{"compound": "RuAl(110)/single-layer InSe contact", "method": "ML-r²SCAN+rVV10 with HSE06 band edges", "remark": "this method failed a lab check", "n-type SBH [eV]": 0.84}
{"compound": "tetragonal CaNa2Si2", "space_group": "I4/mmm, #139", "system": "(0 0 1) surface", "method": "ML-r²SCAN", "work function φ [eV]": 2.50}
{"compound": "orthorhombic RhSbSe3", "space_group": "Pnma, #62", "system": "rhodium on the antimony site (RhSb), at the defect's most favorable μ limit", "method": "ML-r²SCAN with HSE06 band edges", "remark": "further charges may be stable", "formation energy with the Fermi level at midgap [eV]": 1.16}
{"compound": "monoclinic Y2Si2O7 (YPS)", "space_group": "C2/m, #12", "system": "neutral vacancy on the yttrium sublattice (VY), Y-rich conditions", "method": "ML-r²SCAN", "formation energy [eV]": 15.69}